Surrogate-model predictions

## monoclinic HfO2, complex of B substituting for Hf and F on the O site
ML-estimated HSE06 results
remark: shallow levels aren't counted
ε(-1/-2) referenced to the valence band edge: 5.17 eV

## α-quartz SiO2, Al-on-Si substitution in the first coordination shell of substitutional N on the O site
ML-HSE06 results
remark: shallow levels aren't counted
(+2/+1) level measured from the valence band maximum: 0.9 eV